compound	space group	method	ρλ product along the best axis [×10⁻¹⁶ Ω m²]
NiMnCoGe2	I-4m2	ML-r²SCAN	13
Hf$_{2}$Co$_{2}$Si$_{2}$NiPd$_{7}$Pt$_{2}$	C2/m, no. 12	ML-r²SCAN	17
InCo$_{3}$NiRuN$_{3}$	Cm, no. 8	ML-r²SCAN	23
HfSc$_{5}$In$_{3}$	P6$_{3}$/mcm, no. 193	ML-r²SCAN	19
Ca$_{8}$NbV$_{7}$S$_{24}$	Pm, no. 6	ML-r²SCAN	114
NaEu$_{4}$Ti$_{3}$O$_{12}$	P-1, no. 2	ML-r²SCAN	81
Ca10Y3Ti6Al3Ga18	P4mm	ML-r²SCAN	26
Y$_{3}$Pd$_{12}$Al	P4/mmm, no. 123	ML-r²SCAN	16
Ti$_{2}$InGaGe$_{4}$	P-3, no. 147	ML-r²SCAN	17
F$_{4}$Fe$_{3}$IrSi$_{4}$	Pm, no. 6	ML-r2SCAN+rVV10	37
Sc$_{4}$HfNi$_{3}$	P4/mmm, no. 123	ML-r²SCAN	9
Ag$_{2}$Mg	P2$_{1}$/m, no. 11	ML-r²SCAN	10
Ba$_{3}$Yb$_{2}$Ti$_{3}$Ga$_{4}$Sb$_{6}$Rh$_{3}$	I-4m2, no. 119	ML-r²SCAN	35
Si$_{2}$Pt$_{3}$	Immm, no. 71	ML-r²SCAN	10
MgNi$_{2}$Ga$_{2}$	P4/mbm, no. 127	ML-r²SCAN	13
CoNi5BiRuPt9	Cmmm	ML-r²SCAN	12